Surrogate-model predictions

ML-r²SCAN+rVV10 predicts that P-6m2 LiPd(0001)/I4/mcm ditantalum boride (001) has a work of separation of 4.26 J/m^2.
ML-r²SCAN+rVV10 predicts that titanium aluminide (101)/rutile-type germanium dioxide (110) (remark: this method failed a lab check: a work of adhesion's change between two substrates) has a work of separation of 2.21 J/m^2.
ML-r²SCAN+rVV10 gives zirconium(0001)/B-ended molybdenum diboride (0001) (remark: this method has passed no lab check, and failed one on pairs that react) a work of separation of 5.79 J/m^2.
ML-r²SCAN+rVV10 predicts that Pm-3m trinickel silicide (111)/Pm-3m Pd<sub>3</sub>Sn(111) has a work of separation of 3.26 J/m^2.
ML-r²SCAN+rVV10 predicts that P6<sub>3</sub>/mmc Hf<sub>3</sub>Al<sub>3</sub>C<sub>5</sub>(0001)/P6<sub>3</sub>/mmc molybdenum disulfide (0001) (remark: this method failed a lab check: work of separation) has a work of separation of 2.11 J/m^2.
ML-r²SCAN+rVV10 predicts that P-6m2 LiPd(0001)/Pm-3m TmIn<sub>3</sub>(110) has a work of separation of 2.53 J/m^2.
ML-r²SCAN+rVV10 gives P42/mnm MoO2(100) on P42/mnm NiF2(110) (remark: this method failed a lab check: work of separation) a work of separation of 1.19 J/m^2.
ML-r²SCAN+rVV10 predicts that Im-3m Nb(100) on P4/mmm FePd(001) has a work of separation of 5.09 J/m^2.
ML-r²SCAN+rVV10 predicts that P63/mmc WB2(0001) on P6/mmm ThNi2(0001) has a work of separation of 5.19 J/m^2.
ML-r²SCAN+rVV10 predicts that F-43m YNiSb(110)/I4/mmm barium orthoplumbate (110) has a work of separation of 2.34 J/m^2.
ML-r²SCAN+rVV10 predicts that P-3m1 nickel ditelluride (0001)/Pm-3m Ba<sub>3</sub>SnO(111) has a work of separation of 1.51 J/m^2.
ML-r²SCAN+rVV10 predicts that niobium(110)/barium tungstate (101) (remark: this method failed a lab check: a work of adhesion's change between two substrates) has a work of separation of 0.81 J/m^2.